formula  space group  case  functional  remark  result
Be3V2Cu3Se8  I4/mmm  Se self-interstitial  ML-HSE06  further charges may be stable  acceptor ionization energy (0/−) 1.0 eV
amorphous Si20Sb9S65Te6  -  -  ML-r2SCAN+D3  a learned potential made the glass  form. energy -0.4 eV per atom
Mg4Ta3Pt6Ga2C6 (001)  C2/m  -  ML-RPBE  -  RPBE-calculated oxygen adsorption energy ΔE_O* 0.8 eV
amorphous Sc73Sb27 oxynitride with 9% N  -  -  an ML model of a learned potential  -  mass density 4.3 g cm⁻³
K2Pb3F8  C2/m  -  ML-HSE06  -  predicted electronic band gap 5.1 eV
interface of SrxPb1−xTiO3 (x = 0.5) with YAlxLu1−xO3 (x = 0.5), (001) orientation, at the in-plane lattice constant of SrSnO3  -  -  an ML model of a dielectric-dependent hybrid + SOC  this method failed a lab check  valence-band edge of Sr0.5Pb0.5TiO3 above that of YAl0.5Lu0.5O3 0.8 eV
CuZn2GaSe4  I-42m  Cu-site Mg  ML-r2SCAN with HSE06 band edges  further charges may be stable  trap level Et − Ev (+/0) 1.8 eV
CrMnSi4  P4/mmm  -  ML-PBEsol  -  intrinsic resistivity at 300 K 39 micro-ohm cm
Mn3Sb/a-Al2O3  -  -  ML-r²SCAN  a learned potential made the glass; this method failed a lab check  effective workfunction Φ_eff 4.4 eV
ZrNi2Si2 on H-terminated diamond(001)  -  -  ML-r2SCAN with HSE06 band edges  this method failed a lab check  electron injection barrier 4.9 eV
SbPCl6  C2  -  ML-r2SCAN+U+rVV10  -  conduction-band effective mass 1.7 m0
ZrCa11As24  C222  -  ML-r2SCAN+rVV10  -  predicted electronic band gap 0.4 eV